Estimates from a network trained on simulations for known or invented materials (not calculations).

Within ML-r2SCAN+rVV10 with HSE06 band edges, P6_3/mmc MoS2(0001) deposited on F-43m GaAs(110), coincidence cell 2 is found to have a valence band step from GaAs to MoS2 of -0.41 eV.

Within ML-HSE06 hybrid DFT, Ta2RuPtAlSb (R3m) is found to have a predicted band gap of 1.36 eV.

Zr14Sc5Si3Mo3 (P2) was studied in ML-r2SCAN meta-GGA, where its resistivity ρ at 300 K equals 227 μΩ-cm.

Within an ML model of the study of adsorption in HSE06+D4 (starting from r2SCAN's structures), the (100) face of LaYNi3 intermetallic (Pnma) is found to have an adsorption energy of fluorine from HSE06 with the D4 dispersion correction of -2.76 eV.

the cesium gadolinium fluoride CsGdF4 (Pmma) was studied in ML-r2SCAN meta-GGA (remark: without LO-TO splitting), where its highest Γ-point phonon frequency equals 459 1/cm.

NbIn3 (I4/mmm) was studied in ML-r2SCAN meta-GGA, where its bare plasma frequency ωpl equals 1.76 eV.

R-3c AlF3(11-20) deposited on I-42d SiO2(101) was studied in ML-r2SCAN+rVV10 with HSE06 band edges, where its valence band step from SiO2 to AlF3 equals -2.61 eV.

Within ML-r2SCAN meta-GGA, the cerium vanadium oxide CeV4O12 (Pbcn) is found to have an electron band mass of 26.9 m_0.